# Estimates from a network trained on simulations for known or invented materials

We ran ML-r2SCAN on the Fe₃Tc/amorphous ZrO₂ interface, with 4.5 O/nm² at the interface (remark: a learned potential made the glass) and found that its unrelaxed interfacial separation energy per unit area is 2.75 J m-2. We ran ML-r2SCAN on Mo3Pb on amorphous SiO2 (remark: a learned potential made the glass) and found that its unrelaxed interfacial separation energy per unit area is 0.17 J m-2. We ran ML-r2SCAN on the TaHf/amorphous ZrO₂ interface (remark: a learned potential made the glass) and found that its unrelaxed interfacial separation energy per unit area is 4.20 J m-2. We ran ML-r2SCAN on largely disordered Zr3Cr on amorphous HfO2 with 2 O/nm² between them (remark: a learned potential made the glass) and found that its unrelaxed interfacial separation energy per unit area is 3.83 J m-2. When the V₃Pb/amorphous HfO₂ interface is calculated with ML-r2SCAN (remark: a learned potential made the glass), the unrelaxed interfacial separation energy per unit area is 0.98 J m-2. We ran ML-r2SCAN on BaAu on amorphous HfSiO4 with 4.5 O/nm² between them (remark: a learned potential made the glass) and found that its unrelaxed interfacial separation energy per unit area is 2.06 J m-2. When the crystalline Hf₃WN₄/amorphous Al₂O₃ interface, with 2 O/nm² at the interface is calculated with ML-r2SCAN (remark: a learned potential made the glass), the unrelaxed interfacial separation energy per unit area is 3.74 J m-2. We ran ML-r2SCAN on crystalline Ti3AlN4 on amorphous ZrO2 (remark: a learned potential made the glass) and found that its unrelaxed interfacial separation energy per unit area is 2.24 J m-2. When the Co₃Lu/amorphous HfO₂ interface is calculated with ML-r2SCAN (remark: a learned potential made the glass), the unrelaxed interfacial separation energy per unit area is 3.24 J m-2. When the crystalline NbAlN₂/amorphous SiO₂ interface is calculated with ML-r2SCAN (remark: a learned potential made the glass), the unrelaxed interfacial separation energy per unit area is 1.80 J m-2. We ran ML-r2SCAN on the crystalline TiN/amorphous HfO₂ interface (remark: a learned potential made the glass) and found that its unrelaxed interfacial separation energy per unit area is 1.80 J m-2. When the Lu₃Pd/amorphous Al₂O₃ interface, with 2 O/nm² at the interface is calculated with ML-r2SCAN (remark: a learned potential made the glass), the unrelaxed interfacial separation energy per unit area is 3.93 J m-2.